According to an ML model of the study of adsorption in HSE06 (starting from r2SCAN's structures), RbK₂Ag₃Bi₂(213̄1) surface (R3̄m, No. 166) has a ΔE_ads(CO) at the HSE06 level of -0.16 eV. At the ML-RPBE level, CaSrHf₂O₆(211) surface (Fm3̄m, No. 225) shows an adsorption energy of CH₃ calculated with the RPBE functional of 1.25 eV.